Estimates, from a fitted model

# ML-estimated bandgap [eV]; ML-estimated volume per atom [Å³]; ML-estimated thermal conductivity [W/(cm K)]
Zn0.96Sr0.04H4N2O8 | 4.36 9.76 0.013
Ge2Y0.6Sb1.4Te5 | 0.50 29.8 0.0056
SrHgGeS4 | 3.01 24.6 0.0076
YbTm4Al3O12 | 4.17 11.44 0.039
Ge0.81Sn0.19S | 1.45 21.8 0.009
BaCdGeS4 | 3.31 26.2 0.011
Yb0.02Dy0.98FeO3 | 2.08 11.30 0.046
KSc(WO3)2 | 1.00 12.07 0.049
CuSb0.06Bi0.94S2 (Pnma) | 1.01 21.7 0.0054
Y3GeCuSe7 | 1.87 23.2 0.009
Rb0.95Cs0.05Ho2Ag3Te5 | 1.26 30.4 0.0056
Ba2Sb2O7 | 3.83 14.68 0.030
Rb2SnSi0.08Ge2.92O9 | 4.50 14.89 0.022
CaSe0.6S0.4 | 4.03 24.8 0.075
Cs2RbNdCl6 | 6.37 37.3 0.0063
Gd4IrSbS9 | 1.65 21.5 0.010